Surrogate-model predictions for materials that may not exist.

MgGaSeN [Pca21] by ML-r²SCAN → C11 156 GPa
La2InSb4 [P-4m2] by ML-r2SCAN+rVV10 → C11 99 GPa
BaHfSc3Al [#12] by ML-r²SCAN → C11 77 GPa
Ac3Pr9Fe8O40 [R-3m] by ML-r2SCAN+U → C11 245 GPa
Sr2IrBiP [#123] by ML-r2SCAN+rVV10 → C11 104 GPa
SrRh2F12 [P-1] by ML-r2SCAN+rVV10 → C11 51 GPa
Y4Mg3Pd [#123] by ML-r²SCAN → C11 72 GPa
LaYPd2Mg4 [#12] by ML-r²SCAN → C11 84 GPa
Nb15Sn8B4W5 [#115] by ML-r²SCAN → C11 318 GPa
Zr3Mn4Al3GaN3 [#10] by ML-r²SCAN → C11 257 GPa
GdMg5Sb4 [#164] by ML-r²SCAN → C11 85 GPa
CuIr(PO4)2 [#11] by ML-r²SCAN → C11 115 GPa
Mn3VSe4 [#215] by ML-r2SCAN+U+rVV10 and HSE06 → C11 46 GPa
B10Sr12O4N2 [P-1] by ML-r2SCAN+rVV10 → C11 103 GPa
Ti5Cu4Zn [P4mm] by ML-r²SCAN → C11 198 GPa
Ta3Al3Fe8W4 [P6/mmm] by ML-r²SCAN → C11 372 GPa
GeIr3Te2 [#164] by ML-r²SCAN → C11 202 GPa
Mg5Ga5CoRh [#65] by ML-r²SCAN → C11 128 GPa
Sr5Mg14Al2GaBi2 [#71] by ML-r²SCAN → C11 64 GPa
CaAcPd2Pt6B2 [#191] by ML-r²SCAN → C11 274 GPa
Y2Ru2B2C [#12] by ML-r²SCAN → C11 264 GPa
Ba2Al7Cr3Si6Tc8 [#1] by ML-r²SCAN → C11 226 GPa
SrMo2GeSi [I4mm] by ML-r²SCAN → C11 185 GPa
C12H24N3O12Ho [#146] by ML-r2SCAN+rVV10 → C11 43 GPa
CoSi8Pd7RhPb7 [#198] by ML-r²SCAN → C11 163 GPa
Sr2MnS3 [#31] by ML-r²SCAN → C11 90 GPa
Ag5Al3 [#12] by ML-r²SCAN → C11 157 GPa
Ba2MgMnO6 [P21] by ML-r2SCAN+U → C11 190 GPa
Li7Sc3Si3 [#166] by ML-r²SCAN → C11 114 GPa
Al3Ga7 [P31m] by ML-r²SCAN → C11 85 GPa
Mg4Pt2GaSn [#187] by ML-r²SCAN → C11 194 GPa
Zr2GaB2 [P4/mbm] by ML-r²SCAN → C11 316 GPa